Approximate values from a learned model for real and hypothetical materials.

ML-r2SCAN+rVV10 predicts that Dy2LaO6 (P-1) has a heat of formation of -3.3 eV/atom.
ML-r2SCAN+rVV10 gives PaNaBrCl4 (Cmmm) a predicted E_g of 1.1 eV.
ML-r2SCAN+U and HSE06 predicts that MnBeF4 (P21/c) has a static dielectric constant κ of 5.8.
ML-DFT (r2SCAN) predicts that NbFeSb (niobium iron antimonide) (Pnma) has an intrinsic resistivity at 300 K of 81 μΩ-cm.
ML-r2SCAN+rVV10, quasi-harmonic to first order gives VNaO2 (P63/mmc) a r²SCAN orientation-averaged coefficient of linear thermal expansion at 300 K of 11 ppm/K.
ML-hybrid DFT (HSE06) gives AlCsBaO3(100) (C2/m) (from the bulk band edges) an ionization energy of 4.2 eV.
ML-r2SCAN with HSE06 band edges predicts that Ag on W's site in Cu6SnWS8 (F-43m) (remark: further charges may be stable) has a (-1/0) charge transition level above the VBM of 0.8 eV.
ML-r2SCAN+rVV10 gives amorphous Mg31Sr32Ti28Zr9 oxynitride with 22% N (remark: a learned potential made the glass) a modulus of elasticity of 89 GPa.
ML-DFT (r2SCAN) gives La3Co2B2N3 (I4/mmm) a heat of formation of -1.1 eV/atom.
ML-hybrid DFT (HSE06) gives Ba2Si3Te2O12 (P21) (remark: without LO-TO splitting) an ω_max(Γ) of 1101 1/cm.
ML-DFT (r2SCAN) gives TaOF3 (Immm) a r2SCAN electronic dielectric constant of 3.1.
an ML model of a dielectric-dependent hybrid + SOC gives the BaSnxTi1−xO3 (x = 0.25)/BaSnO3 interface on BaSn0.25Ti0.75O3(001) (remark: this method failed a lab check) a valence band step from the second layer to the first layer of 0.5 eV.
ML-r2SCAN+rVV10 predicts that double-layer VAgP2Se6 (remark: this method failed a lab check) has a work of separation of 0.26 J m-2.
ML-r2SCAN+rVV10 predicts that a-B53C47 (mass density 1.772 g cm⁻³) (remark: a learned potential made the glass) has a per-atom formation energy of 0.4 eV/atom.
an ML model of a dielectric-dependent hybrid + SOC gives β-Ga2O3/β-Al1.25Ga0.75O3 on β-In0.5Ga1.5O3(001) (remark: this method failed a lab check) a valence band step from the second layer to the first layer of 0.2 eV.
ML-DFT (r2SCAN) gives RhPd4Fe4(101) (I4/mmm) an O adsorption energy (r2SCAN) of -0.4 eV.
ML-DFT (r2SCAN) gives Au4Ca2Ba(011) (Immm) a workfunction of 3.0 eV.
an ML model of a dielectric-dependent hybrid + SOC gives PbHf0.75Ti0.25O3/AgTa0.5Sb0.5O3 on LaAl0.75Lu0.25O3(001) (remark: this method failed a lab check) a valence band step from the second layer to the first layer of 0.7 eV.
ML-hybrid DFT (HSE06) gives Ti2RuO6 (I41/amd) an ε_inf of 7.0.
ML-r2SCAN+rVV10 gives a (010)-oriented surface of SrS2 (strontium disulfide) (Immm) (from the bulk band edges) an ionization energy of 4.7 eV.
ML-hybrid DFT (HSE06) predicts that Ca2MgK3F9 (P-3m1) has a predicted E_g of 8.9 eV.
ML-r2SCAN+rVV10 gives WTaSe4(11-1) (Pm) a surface energy γ of 0.6 J m-2.
an ML model of the study of a defect (r2SCAN, against HSE06's band edges) predicts that a Zn interstitial defect in Hf3GeO8 (P-43m) (remark: further charges may be stable) has a defect formation energy E_f (E_F at midgap, most favorable chemical potentials) of 4.4 eV.
ML-r2SCAN+rVV10 predicts that Na2LiTlCl6 (R3) has an effective mass of electrons of 1.2 m_0.
ML-DFT (r2SCAN) gives Ga2Cu4Sr(112) (I4/mcm) a surface energy γ of 1.1 J m-2.
ML-r2SCAN+rVV10 gives a tetragonal SrZnF4(001)/cubic Cu(111) stack (remark: this method failed a lab check) a work of separation of 0.8 J m-2.
ML-DFT (r2SCAN) predicts that LaCr2F5 (P4/mmm) has a predicted E_g of 0.4 eV.
ML-r2SCAN+rVV10 gives Sn10Sb3P21S10(001) (P-1) an ionization energy of 5.2 eV.
an ML model of the study of a defect (r2SCAN+rVV10, against HSE06's band edges, with one trapped carrier's self-interaction removed) gives S-site Br in NiBi4S7 (C2/m) (remark: further charges may be stable) a defect formation energy E_f (E_F at midgap, most favorable chemical potentials) of 0.1 eV.
ML-DFT (LDA) predicts that Zr3AlC2 (P63/mmc) has a bulk elastic modulus of 159 GPa.
ML-hybrid DFT (HSE06) gives Mg-site Ni in Cd2HgMgS4 (I-42m) (remark: further charges may be stable) a (0/+1) charge transition level above the VBM of 0.3 eV.
ML-DFT (r2SCAN) gives Tb2Y2Sc4Ga2O15 (C2/c) a heat of formation of -3.5 eV/atom.